Estimates, from a fitted model

# ML-estimated highest optical mode frequency [cm⁻¹]; ML-estimated formation enthalpy per atom [eV per atom]; ML-estimated fusion temperature [K]
cubic OsLaBa₂O₆ [Fm-3m, #225]: 767, -2.71, 2200
AlSe (aluminum monoselenide): 445, -0.98, 1400
PtKNaC₂: 1798, -0.11, 1200
GeH₂CF₂: 2623, -1.03, 290
Sc₄CBr₄: 547, -1.62, 1400
rhombohedral CoGaO₂ [R-3m, #166]: 640, -1.68, 1900
GaSm₃Na₂O₈: 657, -3.00, 1700
Ge₃Sb₄O₁₂: 857, -1.70, 1100
Nd₀.₁₅TiFePbBi₀.₈₅O₆: 711, -2.05, 1300
MgV5O8: 684, -2.61, 2100
trigonal NiRb₂C₂ [P-3m1, #164]: 1861, 0.03, 1100
CsSmS₂O₈: 1244, -2.36, 1100
KAgN2: 1487, 0.16, 680
ZnSe₀.₈₂S₀.₁₈: 299, -0.90, 1700
YRb₂NaBr₆: 208, -2.12, 980
Li2NiGeS4: 463, -0.89, 1200
triclinic PFeMoO₇ [P-1, #2]: 1222, -2.07, 1200
MgZn2TeO6: 736, -1.91, 1700
La₂Si₄As₆C: 651, -0.55, 1400
SnFe₂La₄Ba₃O₁₄: 681, -3.00, 1900
As₀.₈₈Sn₀.₁₂: 259, 0.00, 800
BPb3I3Br6: 510, -0.73, 560